Estimated by a model fitted to DFT

cubic AlAs, C-Co pair (C_As–Co_i) by ML-HSE06 => binding energy (positive if they attract) (between neutral defects) 2.59 eV
3C-SiC in F-43m, Ge on Si's site next to Zn on C's site by estimated HSE06 => binding energy (positive if they attract) (Ge_Si(0) + Zn_C(-2) → Ge_Si–Zn_C(-2)) -0.09 eV
C-type Y2O3, Zr-Co pair (Zr_Y–Co_i) by estimated HSE06 => binding energy (positive if they attract) (Fermi level at mid-gap) -0.07 eV
A-La2O3, F-Fe pair (F_O–Fe_i) by ML-estimated HSE06 => binding energy (positive if they attract) (between neutral defects) 0.36 eV
monoclinic HfO2, Fe-Y pair (FeHf–YHf) by estimated HSE06 => binding energy (positive if they attract) (Fe_Hf(+1) + Y_Hf(-1) → Fe_Hf–Y_Hf(0)) 0.46 eV
sphalerite ZnSe, Se-Si pair (SeZn–SiZn) by ML-predicted HSE06 => binding energy (positive if they attract) (Fermi level at the valence band's top) -0.2 eV
monoclinic ZrO2 in P21/c, Ta-Na pair (Ta_Zr–Na_i) by surrogate HSE06 => binding energy (positive if they attract) (Ta_Zr(+1) + Na_i(+1) → Ta_Zr–Na_i(+2)) -0.08 eV
monoclinic Ga2O3, Zn-Cl pair (Zn_Ga–Cl_i) by estimated HSE06 => binding energy (positive if they attract) (Zn_Ga(-1) + Cl_i(0) → Zn_Ga–Cl_i(-1)) 0.43 eV
alpha-Al2O3 in R-3c, Be on Al's site next to N on O's site by estimated HSE06 => binding energy (positive if they attract) (Fermi level at the valence band's top) 2.01 eV
2H-MoS2 in P63/mmc, Zn on Mo's site next to interstitial Cr by ML-HSE06 => binding energy (positive if they attract) (Zn_Mo(-2) + Cr_i(+1) → Zn_Mo–Cr_i(-1)) 2.51 eV
rhombohedral LaAlO3, Sc-H pair (Sc_Al–H_i) by ML-estimated HSE06 => binding energy (positive if they attract) (Sc_Al(+1) + H_i(+1) → Sc_Al–H_i(+2)) 0.06 eV
rutile SnO2 in P42/mnm, I on O's site next to K on Sn's site by ML-predicted HSE06 => binding energy (positive if they attract) (I_O(+2) + K_Sn(+1) → I_O–K_Sn(+3)) 3.31 eV
HfZrO4 in Pc, Zr on O's site next to interstitial Fe, an ordered alloy by estimated HSE06 => binding energy (positive if they attract) (Zr_O(+2) + Fe_i(+1) → Zr_O–Fe_i(+3)) 0.7 eV
h-BN in P63/mmc, Mo-Si pair (MoB–SiB) by ML-predicted HSE06 => binding energy (positive if they attract) (Mo_B(0) + Si_B(+1) → Mo_B–Si_B(+1)) 0.62 eV
wurtzite GaN, Li-K pair (Li_Ga–K_i) by ML-HSE06 => binding energy (positive if they attract) (Li_Ga(-2) + K_i(+1) → Li_Ga–K_i(-1)) 1.71 eV
cubic InP in F-43m, Ga-Na pair (Ga_In–Na_i) by ML-HSE06 => binding energy (positive if they attract) (Fermi level at mid-gap) 0.02 eV